Calculated results with some random noise added

Within approximate DFT-HSE06, the W_Hf–Lu_Hf pair in monoclinic hafnium oxide is found to have a transition level above valence band (+1/0) of 2.84 eV.
Within approximate DFT-HSE06, O_C in cubic diamond (carbon) is found to have a transition level above valence band (+1/0) of 1.74 eV.
Within approximate DFT-HSE06, the V_Si–B_Si pair in β-silicon carbide (remark: B_Si–v_Si(+1) can rearrange into a lower defect; B_Si–v_Si(0) can rearrange into a lower defect; B_Si–v_Si can rearrange into a lower defect; at or just beyond a band edge in HSE06) is found to have a transition level above valence band (+1/0) of -0.3 eV.
The F_i–V_Ga pair in wurtzite gallium nitride in P63mc, No. 186 was studied in approximate DFT-HSE06 (remark: v_Ga–F_i(-4) may not be converged; v_Ga–F_i can rearrange into a lower defect), where its transition level above valence band (-2/-4) equals 2.71 eV.
C on O's site next to Ge on Zr's site in monoclinic ZrO2 in P21/c was studied in approximate DFT-HSE06 (remark: some electrons of C_O–Ge_Zr(-4) may be the host's own), where its transition level above valence band (-2/-4) equals 4.52 eV.
C on O's site next to interstitial F in α-quartz SiO2 in P3221 was studied in approximate DFT-HSE06 (remark: C_O–F_i(+3) can rearrange into a lower defect; C_O–F_i(+3) may not be converged; C_O–F_i can rearrange into a lower defect; the host may rearrange around C_O–F_i(+3)), where its transition level above valence band (+3/+1) equals 1.55 eV.
Within approximate DFT-HSE06, the Li_i–N_O pair in zincite (zinc oxide) is found to have a transition level above valence band (+1/0) of 1.15 eV.
Within approximate DFT-HSE06, the O_N–C_N pair in c-boron nitride (remark: at or just beyond a band edge in HSE06) is found to have a transition level above valence band (0/-2) of 6.3 eV.
The F_O–Al_Hf pair in monoclinic ordered Hf0.5Zr0.5O2 in Pc, No. 7 (compositionally ordered alloy) was studied in approximate DFT-HSE06, where its transition level above valence band (0/-1) equals 5.64 eV.
Within approximate DFT-HSE06, the Ti_Ga–F_O pair in β-gallium oxide in C2/m, No. 12 is found to have a transition level above valence band (+2/+1) of 2.83 eV.
Be on Al's site next to interstitial H in wurtzite AlN in P63mc was studied in approximate DFT-HSE06, where its transition level above valence band (0/-2) equals 4.64 eV.
Within approximate DFT-HSE06, the Al_Ge–Al_Ge pair in α-germanium (remark: Al_Ge–Al_Ge(0) may not be converged) is found to have a transition level above valence band (0/-1) of 0.51 eV.